1. Mn$_2$Se$_4$Zn (Fd$\bar{3}$m, cubic): ML-HSE06 estimated band gap E$_g$ 0.00 eV
2. S12H10Br3N2As (P-1, No. 2): ML-HSE06 estimated band gap E$_g$ 2.78 eV
3. C$_{18}$Ca$_{10}$N$_4$O$_4$Pt (P$\bar{1}$, triclinic): ML-HSE06 estimated band gap E$_g$ 1.75 eV
4. S$_3$SnTa$_3$Te$_3$ (P3m1, trigonal): ML-HSE06 estimated band gap E$_g$ 0.00 eV
5. BeCdSe$_2$ (P3m1, trigonal): ML-HSE06 estimated band gap E$_g$ 2.24 eV
6. C3H7N11O2 (Cc): ML-HSE06 estimated band gap E$_g$ 4.18 eV
7. NNi$_3$O$_8$P (C2/c, monoclinic): ML-DD-r2SCANH estimated band gap E$_g$ 4.59 eV
8. AcNaO$_2$ (R$\bar{3}$m, rhombohedral): ML-DD-r2SCANH with spin-orbit coupling estimated band gap E$_g$ 5.73 eV
9. LuGaGeO5 (Pbam): ML-HSE06 estimated band gap E$_g$ 5.02 eV
10. Br$_4$CsK$_2$Rb (P2/m, monoclinic): ML-HSE06 estimated band gap E$_g$ 5.53 eV
11. AlBN$_2$ (I$\bar{4}$2d, tetragonal): ML-HSE06 estimated band gap E$_g$ 4.47 eV
12. C$_2$H$_7$ClN$_4$S (P2$_1$/c, monoclinic): ML-HSE06 estimated band gap E$_g$ 4.58 eV
13. AuSi4 (R3m): ML-HSE06+D3 estimated band gap E$_g$ 0.05 eV
14. HfSb$_2$Sr$_4$ (Fmmm, orthorhombic): ML-HSE06 estimated band gap E$_g$ 0.00 eV
15. C15H19IN2O4S2 (P1): ML-HSE06 estimated band gap E$_g$ 4.23 eV
16. Al$_2$LaO$_6$Y (R32, rhombohedral): ML-HSE06 estimated band gap E$_g$ 6.03 eV
17. BiCu$_2$PS$_4$ (Pm, monoclinic): ML-HSE06 estimated band gap E$_g$ 1.33 eV
18. AsN$_2$O$_8$Sb (P$\bar{1}$, triclinic): ML-HSE06 estimated band gap E$_g$ 4.01 eV
19. C$_{28}$H$_{28}$AgV$_2$O$_8$ (P$\bar{1}$, triclinic): ML-HSE06 estimated band gap E$_g$ 2.74 eV
20. NaNbO$_3$ (C2/c, monoclinic): ML-HSE06 estimated band gap E$_g$ 5.60 eV
21. Rb6NaCaI3Br6 (R-3): ML-HSE06 estimated band gap E$_g$ 4.99 eV
22. Au$_4$Ca$_3$O$_9$ (C2/m, monoclinic): ML-HSE06 estimated band gap E$_g$ 2.93 eV
23. Ag$_2$SnSrTe$_7$V (I222, orthorhombic): ML-HSE06 with spin-orbit coupling estimated band gap E$_g$ 0.00 eV
24. GeMn$_4$S$_6$ (Cc, monoclinic): ML-HSE06 estimated band gap E$_g$ 2.44 eV
25. As$_4$Nb$_2$Sm (Cmcm, orthorhombic): ML-HSE06 (remark: 4f levels left out) estimated band gap E$_g$ 0.00 eV
26. AgPaS$_6$Sb$_2$ (R3, rhombohedral): ML-HSE06 estimated band gap E$_g$ 1.93 eV
27. Hg$_{12}$S$_{22}$Se (P$\bar{3}$, trigonal): ML-HSE06 estimated band gap E$_g$ 1.67 eV
28. InMgMnS$_6$Ti$_{11}$ (Cmm2, orthorhombic): ML-HSE06 estimated band gap E$_g$ 0.00 eV
29. H$_2$N$_3$O$_8$Si$_3$Zr (C2/c, monoclinic): ML-HSE06 estimated band gap E$_g$ 4.51 eV
30. Cs2PtBrCl3 (Amm2): ML-HSE06 estimated band gap E$_g$ 3.35 eV
31. La$_3$Mo$_{14}$O$_{30}$ (P1, triclinic): ML-HSE06 estimated band gap E$_g$ 1.15 eV
32. Ag$_2$RaS$_4$Sn (Ama2, orthorhombic): ML-HSE06 estimated band gap E$_g$ 2.04 eV